Calculated results with some random noise added

At the approximate HSE06 level, a N–Ta defect pair (NO–TaHf) in HfO<sub>2</sub> in Pca2<sub>1</sub> shows an E<sub>b</sub> for (N<sub>O</sub>–Ta<sub>Hf</sub>)<sup>3+</sup> formed from N<sub>O</sub><sup>2+</sup> + Ta<sub>Hf</sub><sup>+</sup> (positive = bound) of -0.21 eV.
At the approximate HSE06 level, a Ta–vacancy defect pair (TaZr–VO) in monoclinic ZrO<sub>2</sub> shows an E<sub>b</sub> for (Ta<sub>Zr</sub>–V<sub>O</sub>)<sup>-</sup> formed from Ta<sub>Zr</sub><sup>0</sup> + V<sub>O</sub><sup>-</sup> (positive = bound) of 0.7 eV.
At the approximate HSE06 level, a Ge–vacancy defect pair (GeGa–VGa) in GaN shows a (+/0) CTL above the VBM of 0.74 eV.
At the approximate HSE06 level, a Cl–F defect pair (Cl<sub>C</sub>–F<sub>i</sub>) in 4H-SiC in P6<sub>3</sub>mc shows an E<sub>b</sub> for (Cl<sub>C</sub>–F<sub>i</sub>)<sup>0</sup> formed from Cl<sub>C</sub><sup>+</sup> + F<sub>i</sub><sup>-</sup> (positive = bound) of 1.36 eV.
At the approximate HSE06 level, C on Al's site next to Y on Al's site in α-Al2O3 in R-3c shows a (+/0) CTL above the VBM of 4.86 eV.
At the approximate HSE06 level, Be on Al's site next to C on N's site in wurtzite AlN in P63mc (remark: Be_Al–C_N(+6) can rearrange into a lower defect; Be_Al–C_N(+6) may not be converged; Be_Al–C_N(+4) may not be converged) shows a (6+/4+) CTL above the VBM of -0.08 eV.
At the approximate HSE06 level, a Hf–Mg defect pair (HfGa–MgGa) in β-Ga<sub>2</sub>O<sub>3</sub> shows an E<sub>b</sub> for neutral defects (positive = bound) of 3.82 eV.
At the approximate HSE06 level, a N–P defect pair (NO–PSi) in low quartz (SiO<sub>2</sub>) shows an E<sub>b</sub> for (N<sub>O</sub>–P<sub>Si</sub>)<sup>0</sup> formed from N<sub>O</sub><sup>-</sup> + P<sub>Si</sub><sup>+</sup> (positive = bound) of 2.18 eV.
According to approximate HSE06, a Ga–Sn defect pair (GaAs–SnGa) in GaAs (remark: Ga_As–Sn_Ga(0) can rearrange into a lower defect; Ga_As–Sn_Ga(-1) can rearrange into a lower defect) has a (0/-) CTL above the VBM of 0.04 eV.
At the approximate HSE06 level, a Si–O defect pair (Si<sub>La</sub>–O<sub>i</sub>) in hexagonal La<sub>2</sub>O<sub>3</sub> in P-3m1 shows an E<sub>b</sub> for (Si<sub>La</sub>–O<sub>i</sub>)<sup>+</sup> formed from Si<sub>La</sub><sup>+</sup> + O<sub>i</sub><sup>0</sup> (positive = bound) of -0.29 eV.
At the approximate HSE06 level, a Be–vacancy defect pair (BeB–VN) in h-BN in P6<sub>3</sub>/mmc shows a (2+/0) CTL above the VBM of 0.46 eV.
At the approximate HSE06 level, an Al–Sr defect pair (AlHf–SrHf) in HfZrO<sub>4</sub> in Pc (chemically ordered alloy) (remark: the host may rearrange around Al_Hf–Sr_Hf(-1)) shows an E<sub>b</sub> for (Al<sub>Hf</sub>–Sr<sub>Hf</sub>)<sup>-</sup> formed from Al<sub>Hf</sub><sup>-</sup> + Sr<sub>Hf</sub><sup>0</sup> (positive = bound) of 1.59 eV.